A fitted model's guesses for possibly hypothetical materials (not calculations):

SrSe3 [P-421m] by ML-r2SCAN+rVV10 -> conduction-band effective mass 0.57 mₑ
RbAu$_{3}$Ir$_{4}$ [P4/mmm] by ML-r²SCAN -> shear modulus G 34.6 GPa
Cu3In2 [P4/m], (111) surface by ML-r²SCAN -> γ$_{surf}$ 0.89 J/m²
Sr3Nb6O11 [P-3m1] by ML-r²SCAN -> orientation-averaged linear expansion coefficient α(300 K) 5.9 10⁻⁶/K
La$_{0.5}$Bi$_{0.5}$Al$_{0.75}$Sc$_{0.25}$O$_{3}$/SrTiO$_{3}$ heterojunction on K$_{0.5}$Ag$_{0.5}$NbO$_{3}$(001) by an ML model of a dielectric-dependent hybrid + SOC (remark: this method failed a lab check) -> conduction-band edge of SrTiO$_{3}$ above that of La$_{0.5}$Bi$_{0.5}$Al$_{0.75}$Sc$_{0.25}$O$_{3}$ -0.81 eV
Ta$_{2}$S$_{9}$ [P-1], (1-10) slab, from the bulk band edges by ML-HSE06 -> IP 5.42 eV
Na$_{2}$TiP$_{2}$ [Pmc2$_{1}$] by ML-r²SCAN -> shear modulus G 18.3 GPa
Li$_{32}$Pd$_{6}$Ru$_{6}$O$_{35}$ [C2/m] by ML-r²SCAN -> conduction-band effective mass 8.5 mₑ
Ag2CuPO4 [P1], Mg on Cu's site by an ML model of the study of a defect (r2SCAN, against HSE06's band edges) (remark: further charges may be stable) -> defect formation energy at mid-gap under the most favorable growth conditions 0.96 eV
crystalline CdN/HfO$_{2}$ interface by ML-r²SCAN (remark: a learned potential made the glass) -> ideal work of separation with unrelaxed surfaces 1.45 J/m²
Nb$_{3}$Rh/GaN(000-1) interface by ML-r2SCAN with HSE06 band edges (remark: this method failed a lab check) -> Schottky barrier Φ$_{n}$ 0.87 eV
crystalline Zr$_{3}$HfC$_{4}$/HfSiO$_{4}$ interface by ML-r²SCAN (remark: a learned potential made the glass; this method failed a lab check) -> WF_eff 4.73 eV
LaGeScO5 [P31], at 300 K by ML-r²SCAN -> isotope-pure lattice thermal conductivity (LTC) 2.62 W/mK
In2AlPS3 [Cm], (010) surface, from the bulk band edges by ML-r2SCAN+rVV10 -> IP 5.94 eV
double-layer PtCl2I2 by ML-r2SCAN+rVV10 (remark: this method failed a lab check) -> ideal work of separation 0.240 J/m²
YIr$_{2}$/CdSe(000-1) interface by ML-r²SCAN -> γ$_{int}$ -0.09 J/m²
KTaO$_{3}$/La$_{0.5}$Bi$_{0.5}$GaO$_{3}$ heterojunction on LaAlO$_{3}$(001) by an ML model of a dielectric-dependent hybrid + SOC (remark: this method failed a lab check) -> valence-band edge of KTaO$_{3}$ above that of La$_{0.5}$Bi$_{0.5}$GaO$_{3}$ -1.01 eV
ZrAu$_{3}$ [Pm-3m] by ML-r²SCAN -> predicted band-gap energy 0.00 eV
HgIn(10-14) (R-3m)/ZnSnP$_{2}$(110) (I-42d) interface by ML-r2SCAN+rVV10 (remark: this method failed a lab check) -> work of separation W$_{sep}$ 1.03 J/m²
LaSc$_{0.75}$Y$_{0.25}$O$_{3}$/LaSc$_{0.5}$In$_{0.5}$O$_{3}$ heterojunction on BaSnO$_{3}$(001) by an ML model of a dielectric-dependent hybrid + SOC (remark: this method failed a lab check) -> conduction-band edge of LaSc$_{0.5}$In$_{0.5}$O$_{3}$ above that of LaSc$_{0.75}$Y$_{0.25}$O$_{3}$ 0.13 eV
CaCl$_{2}$(010) (Pnnm)/In$_{2}$O$_{3}$(100) (Ia-3) interface by ML-r2SCAN+rVV10 (remark: this method failed a lab check) -> work of separation W$_{sep}$ 1.18 J/m²
LiF(100) (Fm-3m) with a MgO(100) (Fm-3m) overlayer by ML-r2SCAN+rVV10 with HSE06 band edges -> valence-band edge of MgO above that of LiF 3.31 eV
Ge$_{4}$Se$_{9}$ [Pca2$_{1}$], Cl$_{Se}$ center by ML-r2SCAN+rVV10 with HSE06 band edges (remark: further charges may be stable) -> trap level E$_{t}$ − E$_{v}$ (0/−) 1.24 eV
Be$_{3}$MoP$_{3}$H$_{9}$O$_{18}$ [Pna2$_{1}$], (100) slab, from the bulk band edges by ML-r²SCAN -> IP 6.72 eV